Estimated by a model fitted to DFT

At the ML-predicted HSE06 level, an extra, interstitial copper atom paired with an extra, interstitial lithium atom in C (Fd-3m) shows a binding energy at E_F = the valence band's top of -0.47 eV. At the estimated HSE06 level, a single W atom replacing Ca paired with Mg occupying one Ca site at nearest-neighbour distance in fluorite CaF2 (remark: shallow levels aren't counted) shows a (-1/-2) level measured from the valence band maximum of 8.78 eV. At the ML-predicted HSE06 level, the +1 state of I interstitial in CdTe (zinc-blende) shows a long-range migration barrier of 0.7 eV. According to estimated HSE06, substitutional Li on the Ce sublattice paired with P at an O site in fluorite CeO2 (remark: shallow levels aren't counted) has a transition level above valence band (-2/-3) of 2.79 eV. At the surrogate HSE06 level, a nearest-neighbor pair of sulfur on the oxygen site and a C_Hf substitution in monoclinic HfO2 (P21/c) (remark: shallow levels aren't counted) shows a thermodynamic +4/+2 level above the valence band of 2.07 eV. According to estimated HSE06, Cd substituting for Ga with Zr occupying one Ga site as its nearest neighbour in cubic GaP has an association energy for Cd_Ga(-1) + Zr_Ga(0) → Cd_Ga–Zr_Ga(-1) of 0.13 eV. At the ML-estimated HSE06 level, the Be_Si-V_Si pair in SiGe, ordered as zinc blende (the real alloy is random) shows a fixed-charge binding energy for Be_Si(-2) + v_Si(+1) → Be_Si–v_Si(-1) of 0.61 eV. At the ML-estimated HSE06 level, a single Si atom replacing O adjacent to substitutional Cu on the Al site in θ-Al2O3 shows a binding energy (positive if they attract) (between neutral defects) of 4.12 eV. At the surrogate HSE06 level, Mn at an interstitial site in the first coordination shell of one Nb atom in place of a host Zr atom in monoclinic ZrO2 (P21/c) (remark: shallow levels aren't counted) shows a ε(+3/+2) above the valence band maximum of 2.43 eV. According to ML-HSE06, a nearest-neighbor pair of a Si_N substitution and a Ba_B substitution in BN (F-43m) has a fixed-charge binding energy (q = 0) of 2.47 eV. At the ML-HSE06 level, B on C's site next to Pd on C's site in 3C-SiC (remark: shallow levels aren't counted) shows a +1/0 charge-state transition energy above the VBM of 1.09 eV. According to ML-HSE06, a missing In atom beside P replacing an O atom in bixbyite In2O3 (remark: shallow levels aren't counted) has a E(+1/0) − E_VBM of 2.46 eV. At the surrogate HSE06 level, a H_i interstitial beside a Fe_Al substitution in wurtzite AlN (remark: shallow levels aren't counted) shows an energy of the -1/-2 transition below the conduction band bottom of 1.41 eV. According to ML-HSE06, As on In's site next to Re on In's site in zinc-blende InP has a binding energy of the complex formed via As_In(+1) + Re_In(+1) → As_In–Re_In(+2) of 0.14 eV. According to ML-predicted HSE06, substitutional rhenium on the tungsten sublattice next to a vacancy on the sulfur site in bulk 2H-WS2 has a defect-pair binding energy for Re_W(0) + v_S(0) → Re_W–v_S(0) of 0.86 eV. According to ML-HSE06, substitutional Ti on the Hf sublattice beside Ta in place of one Zr atom in HfZrO4 (Pc) (an ordered alloy) (remark: shallow levels aren't counted) has a E(0/-1) − E_VBM of 4.82 eV.